Surrogate-model predictions

tetragonal ZrO₂, platinum interstitial migration, +2 charge state; ML-DFT-r2SCAN; migration barrier: 2.43 eV
polar orthorhombic HfO₂ in Pca2₁, sodium–indium defect pair (Na_Hf–In_Hf); ML-estimated DFT-HSE06 (remark: shallow levels aren't counted); (-1/-2) charge transition level above the VBM: 1.26 eV
alpha-Al₂O₃ in R3̄c, hydrogen–boron defect pair (Hᵢ–B_Al); surrogate DFT-HSE06; E_b (neutral pair from neutral constituents, energy released on pairing): 1.06 eV
hexagonal GeO₂, yttrium–tellurium defect pair (Y_Ge–Te_O); surrogate DFT-HSE06; E_b (neutral pair from neutral constituents, energy released on pairing): 2.05 eV
HfSiO4 in I41/amd, C on O's site next to Zr on Hf's site; ML-predicted DFT-HSE06; E_b (C_O⁺¹ + Zr_Hf⁰ ⇌ (C_O-Zr_Hf)⁺¹, energy released on pairing): 0.24 eV
zinc-blende AlAs in F4̄3m, vacancy–barium defect pair (V_As–Ba_Al); ML-estimated DFT-HSE06 (remark: shallow levels aren't counted); (+2/0) charge transition level above the VBM: 0.7 eV
C in Fd3̄m, oxygen–nitrogen defect pair (O_C–N_C); ML-DFT-HSE06 (remark: shallow levels aren't counted); (0/-1) charge transition level above the VBM: 3.42 eV
wurtzite GaN in P63mc, Hf on Ga's site next to Hf on Ga's site; ML-predicted DFT-HSE06; E_b (Hf_Ga⁺¹ + Hf_Ga⁺¹ ⇌ (Hf_Ga-Hf_Ga)⁺², energy released on pairing): -0.37 eV
diamond-cubic Ge, copper–tantalum defect pair (Cuᵢ–Ta_Ge); ML-predicted DFT-HSE06; E_b (neutral pair from neutral constituents, energy released on pairing): 0.1 eV
BN in F-43m, Y migration by the vacancy mechanism, zinc-blende, on B's site, paired with a vacancy of B, charge -3; estimated DFT-r2SCAN; migration barrier: 3.62 eV
cubic InP in F4̄3m, copper–zinc defect pair (Cuᵢ–Zn_In); ML-estimated DFT-HSE06; E_b (neutral pair from neutral constituents, energy released on pairing): 1.86 eV
zinc-blende GaAs in F4̄3m, beryllium–tantalum defect pair (Beᵢ–Ta_Ga); estimated DFT-HSE06 (remark: shallow levels aren't counted); (+3/+2) charge transition level above the VBM: 0.01 eV
HfZrO₄ in Pc, vacancy–manganese defect pair (V_O–Mn_Zr), modeled as an ordered alloy; estimated DFT-HSE06 (remark: shallow levels aren't counted); (+3/+2) charge transition level above the VBM: 0.85 eV
antiferrodistortive SrTiO₃, lutetium–lanthanum defect pair (Lu_Sr–La_Ti); ML-DFT-HSE06; E_b (La_Ti⁻¹ + Lu_Sr⁺¹ ⇌ (La_Ti-Lu_Sr)⁰, energy released on pairing): 0.04 eV
hexagonal La₂O₃, migration of the Cu_La–V_La pair, -4 charge state; surrogate DFT-r2SCAN; migration barrier: 1.56 eV
rhombohedral perovskite LaAlO₃, lutetium–germanium defect pair (Lu_Al–Ge_La); ML-estimated DFT-HSE06; E_b (neutral pair from neutral constituents, energy released on pairing): 0.44 eV
InGaZnO4 in P2/m, W on Ga's site next to interstitial H, an ordered alloy; ML-predicted DFT-HSE06; E_b (Fermi level at the conduction band minimum, energy released on pairing): -0.19 eV
bixbyite In2O3 in Ia-3, Zn on In's site next to interstitial Cl; surrogate DFT-HSE06; E_b (Zn_In⁰ + Clᵢ⁺¹ ⇌ (Zn_In-Clᵢ)⁺¹, energy released on pairing): 0.62 eV
β-Ga2O3 in C2/m, C on O's site next to Mo on Ga's site; ML-DFT-HSE06; E_b (C_O⁰ + Mo_Ga⁺² ⇌ (C_O-Mo_Ga)⁺², energy released on pairing): 0.69 eV
4H-SiC in P6₃mc, sodium–phosphorus defect pair (Naᵢ–P_C); estimated DFT-HSE06; E_b (P_C⁺¹ + Naᵢ⁺¹ ⇌ (P_C-Naᵢ)⁺², energy released on pairing): -0.33 eV
wurtzite ZnO, arsenic interstitial migration, +1 charge state; estimated DFT-r2SCAN; migration barrier: 0.73 eV
Cu2O in Pn-3m, Mn migration by the interstitial mechanism, cuprite, charge +3; estimated DFT-r2SCAN; migration barrier: 0.62 eV
rutile TiO₂, vacancy–carbon defect pair (V_O–C_O); estimated DFT-HSE06 (remark: shallow levels aren't counted); (+2/0) charge transition level above the VBM: 2.56 eV
zinc-blende ZnS, gallium interstitial migration, +1 charge state; ML-predicted DFT-r2SCAN; migration barrier: 1.01 eV
c-Si, vanadium interstitial next to substitutional sulfur; ML-DFT-HSE06; E_b (S_Si⁰ + vanadiumᵢ⁰ ⇌ (S_Si-vanadiumᵢ)⁰, energy released on pairing): 1.65 eV
w-AlN, calcium–silver defect pair (Ca_Al–Ag_Al); surrogate DFT-HSE06; E_b (neutral pair from neutral constituents, energy released on pairing): 0.48 eV
α-SnO in P4/nmm, fluorine–aluminum defect pair (F_O–Al_Sn); ML-predicted DFT-HSE06; E_b (neutral pair from neutral constituents, energy released on pairing): 0.69 eV
α-quartz SiO₂, niobium interstitial migration, +1 charge state; ML-DFT-HSE06; migration barrier: 1.02 eV
tungstenite (WS₂) in P6₃/mmc, nickel–silicon defect pair (Niᵢ–Si_W); ML-predicted DFT-HSE06; E_b (Si_W⁻² + Niᵢ⁰ ⇌ (Si_W-Niᵢ)⁻², energy released on pairing): 0.55 eV
zinc-blende BAs, calcium–calcium defect pair (Ca_B–Ca_B); surrogate DFT-HSE06 (remark: shallow levels aren't counted); (+1/0) charge transition level above the VBM: 0.35 eV
zinc-blende SiGe in F-43m, interstitial C next to interstitial H, an ordered alloy; ML-DFT-HSE06; E_b (Cᵢ⁰ + Hᵢ⁰ ⇌ (Cᵢ-Hᵢ)⁰, energy released on pairing): 1.99 eV
cubic Sc₂O₃ in Ia3̄, vacancy–chlorine defect pair (V_O–Cl_O); surrogate DFT-HSE06; E_b (Cl_O⁻¹ + V_O⁻¹ ⇌ (Cl_O-V_O)⁻², energy released on pairing): 0.27 eV